Machine-learning estimates, not calculations

Within ML-estimated HSE06, a silicon-on-oxygen antisite defect next to a potassium interstitial defect in α-quartz silicon dioxide [#154] is found to have an E_bind (energy released on pairing) for (Si_O–Kᵢ) (q = 0) formed from Si_O (q = -1) + Kᵢ (q = +1) of 1.95 eV. V_O-mediated Se_O diffusion in cubic Sc₂O₃ (scandium(III) oxide) [#206] (bixbyite, neutral charge state) was studied in ML-estimated r2SCAN, where its migration barrier equals 3 eV. Diffusion of interstitial gold in orthorhombic YF₃ (yttrium trifluoride) [#62] (orthorhombic, 1- charge state) was studied in ML-estimated HSE06, where its migration barrier equals 0.94 eV. Chlorine at the carbon position next to indium at the silicon position in zinc-blende carborundum was studied in ML-HSE06, where its E_bind (energy released on pairing) for (Cl_C–In_Si) (q = +2) formed from Cl_C (q = +3) + In_Si (q = -1) equals 2.01 eV. Diffusion of interstitial cobalt in cubic AlAs (aluminium arsenide) [#216] (zinc-blende, 3+ charge state) was studied in estimated HSE06, where its migration barrier equals 1.33 eV. A titanium vacancy next to a titanium vacancy in anatase titania was studied in surrogate HSE06 (remark: shallow levels aren't counted), where its (8-/4-) level relative to the valence band maximum equals 2.24 eV. Gallium at the boron position next to strontium at the boron position in hexagonal boron nitride was studied in ML-predicted HSE06, where its E_bind (energy released on pairing) for (Ga_B–Sr_B) (q = -2) formed from Ga_B (q = -1) + Sr_B (q = -1) equals 0.08 eV. A lithium interstitial defect next to a nitrogen interstitial defect in diamond-cubic germanium was studied in ML-HSE06, where its E_bind (energy released on pairing) for n-type limit, EF = Ec equals 1.05 eV. Be on Hf's site next to W on Hf's site in HfO2 [Pca21] was studied in surrogate HSE06, where its E_bind (energy released on pairing) for (Be_Hf–W_Hf) (q = +2) formed from Be_Hf (q = 0) + W_Hf (q = +2) equals 0.68 eV. Within ML-r2SCAN, Co migration by the interstitial mechanism in ZnSe [F-43m] (zinc-blende, charge 0) is found to have a migration barrier of 0.27 eV. Within ML-predicted HSE06, Zr on Sn's site next to interstitial O in rutile SnO2 [P42/mnm] (remark: shallow levels aren't counted) is found to have a (0/+) level relative to the valence band maximum of 0.91 eV. Within ML-r2SCAN, Sb migration by the interstitial mechanism in WSe2 [P63/mmc] (bulk 2H, charge +3) is found to have a migration barrier of 1.62 eV. Within estimated HSE06, a vacancy of Ge next to interstitial Cr in alpha-quartz GeO2 [P3121] is found to have an E_bind (energy released on pairing) for (V_Ge–Crᵢ) (q = -3) formed from V_Ge (q = -4) + Crᵢ (q = +1) of 4.97 eV. Within ML-predicted HSE06, carbon at the germanium position next to magnesium at the silicon position in zinc-blende Si₀.₅Ge₀.₅ [#216] (ordered mixed crystal) is found to have an E_bind (energy released on pairing) for neutral pair from neutral constituents of 0.88 eV. Chlorine at the oxygen position next to a lithium interstitial defect in monoclinic zirconium oxide was studied in ML-estimated HSE06, where its E_bind (energy released on pairing) for EF = Ev + Eg/2 equals -0.02 eV. A carbon interstitial defect next to a potassium interstitial defect in alpha-gallium(III) nitride was studied in surrogate HSE06 (remark: shallow levels aren't counted), where its (+/2+) level relative to the valence band maximum equals 1.3 eV.